Properties predicted by machine learning for real and hypothetical materials

Calculations on a La2BiO2(101) (I4/mmm)/Ba2ZrO4(001) (I4/mmm) stack with ML-r2SCAN+rVV10 with HSE06 band edges (remark: this method failed a lab check) yield a ΦBn of 1.1 eV.
With ML-r2SCAN+rVV10 with HSE06 band edges, we obtain for the Sn_{Bi} defect in Bi2Te2Se [P42/mmc, No. 131] (remark: further charges may be stable) an acceptor ionization energy (0/-) of 0.1 eV.
Calculations on the H_{i} defect in lithium hexafluoroarsenate (LiAsF6) [R-3, No. 148] with ML-DD-RSH-CAM (remark: further charges may be stable) yield an ε(+/0) − Ev of 8.8 eV.
Calculations on amorphous Au94Ge6 oxide with ML-r2SCAN+rVV10 (remark: a learned potential made the glass) yield a ΔE_form of -0.6 eV atom⁻¹.